Neural-network predictions:

compound	functional	remark	work of separation [J/m2]
α-Co$_{2}$Si(001)/cubic ZnS(110) interface	ML-r²SCAN+rVV10	this method failed a lab check	1.47
I41md TaAs(001) on P-6m2 WC(11-20), fit 4	ML-r²SCAN+rVV10	this method failed a lab check	5.37